Formula, Symmetry, Case, Functional, Remark, Result
amorphous Ga18Se82, -, -, ML-hybrid DFT (HSE06), a learned potential made the glass, predicted gap without tail states 1.8 eV
gold, -, isolated Ge impurity, ML-DFT (r2SCAN), -, enthalpy of solution from the pure element 0.6 eV
InTa on amorphous HfO2, -, -, ML-DFT (r2SCAN), a learned potential made the glass; this method failed a lab check, effective work function of the metal on the dielectric 4.0 eV
amorphous Zn77Sn15In8 oxide, -, -, ML-r²SCAN+rVV10, a learned potential made the glass, elastic modulus (E) 102 GPa
Ni3B on top of 4H-SiC (0001), -, -, ML-r²SCAN with HSE06 band edges, this method failed a lab check, n-type SBH 1.4 eV
Au3 Dy1 Ga7, R-3c, -, ML-DFT (r2SCAN), -, formation energy per atom -0.4 eV/atom
SrPd2S4, P21/m, "N on S's site, in the growth that favours it most", ML-r²SCAN with HSE06 band edges, further charges may be stable, defect formation energy E^f for a mid-gap Fermi level 3.1 eV
Ag (100)/single-layer HfS2, -, -, ML-r²SCAN+rVV10, -, unrelaxed work of adhesion 0.8 J/m²
Ba2SiSe4, P21/m, K on Ba's site, ML-r²SCAN+rVV10 with HSE06 band edges, further charges may be stable, trap level Et − Ev (0/−) 0.6 eV
"amorphous Y2O3-P2O5-In2O3 (23 mol% P2O5 and 10 mol% In2O3, balance Y2O3)", -, -, ML-DFT (r2SCAN), a learned potential made the glass, ε(0) 15
monolayer SnSe2 on Pt(110), -, -, ML-r²SCAN+rVV10, -, unrelaxed work of adhesion 2.6 J/m²
B2 Cs1 O6 Ta1, Pmn21, -, ML-hybrid DFT (HSE06), -, clamped-ion dielectric permittivity ε(∞) 3.0